Properties predicted by machine learning for known or invented materials:

ML-HSE06+SOC run on Al0.3125Ga0.6875Sb/MgSe0.375Te0.625 on GaSb(110) (remark: this method failed a lab check) finished: hole barrier from the first layer into the second = 1.62 eV
ML-HSE06+SOC run on MgS0.375Se0.625/In0.5625Al0.4375As on InP(110) (remark: this method failed a lab check) finished: hole barrier from the first layer into the second = -1.87 eV
ML-HSE06+SOC run on GaAs/In0.375Al0.25Ga0.375As0.125P0.875 on GaAs(110) (remark: this method failed a lab check) finished: hole barrier from the first layer into the second = 0.52 eV
ML-HSE06+SOC run on interface of AlSb0.875As0.125 with Al0.4375Ga0.5625As0.25Sb0.75, pseudomorphic on GaSb(110) (remark: this method failed a lab check) finished: hole barrier from the first layer into the second = -0.24 eV